Estimated by a model fitted to DFT

Within ML-r2SCAN+rVV10, Cmc21 MoP2(010) on P4/mmm CuAu(101) is found to have a work of separation per unit area of 1.78 J m⁻².

Within ML-r2SCAN+rVV10, titanium trialuminide (101)/SrBi$_{2}$O$_{4}$ (100) (remark: this method failed a lab check: work of separation) is found to have a work of separation per unit area of 1.05 J m⁻².

indium (101)/silver copper sulfide (110) was studied in ML-r2SCAN+rVV10 (remark: this method failed a lab check: work of separation), where its work of separation per unit area equals 0.95 J m⁻².

titanium trialuminide (112)/aluminum nitride (10$\bar{1}$0) was studied in ML-r2SCAN+rVV10 (remark: this method failed a lab check: work of separation), where its work of separation per unit area equals 2.33 J m⁻².

protactinium nitride (100)/Bi$_{2}$OS$_{2}$ (001) was studied in ML-r2SCAN+rVV10 (remark: this method failed a lab check: work of separation), where its work of separation per unit area equals 1.78 J m⁻².

Within ML-r2SCAN+rVV10, a film of zirconium (0001) on lithium carbonate (001) (remark: this method failed a lab check: a work of adhesion's change between two substrates) is found to have an interface separation energy of 0.62 J m⁻².

Pd$_{2}$B (110)/triiron aluminide (111) was studied in ML-r2SCAN+rVV10, where its work of separation per unit area equals 3.5 J m⁻².

Within ML-r2SCAN+rVV10, I4/mmm NbGa3(001) on P42/n Zr3Si(100) is found to have a work of separation per unit area of 3.35 J m⁻².

zirconium nitride (100)/SrNbO$_{3}$ (100) was studied in ML-r2SCAN+rVV10, where its work of separation per unit area equals 1.94 J m⁻².

copper cadmium germanium sulfide (010)/magnesium cyanamide (01$\bar{1}$2) was studied in ML-r2SCAN+rVV10, where its work of separation per unit area equals 0.34 J m⁻².

Pmn21 WTe2(001) on P213 CoSi(111) was studied in ML-r2SCAN+rVV10, where its work of separation per unit area equals 1.84 J m⁻².

Ti$_{2}$AlC (0001)/BaPdS$_{2}$ (110) was studied in ML-r2SCAN+rVV10 (remark: this method failed a lab check: work of separation), where its work of separation per unit area equals 3.47 J m⁻².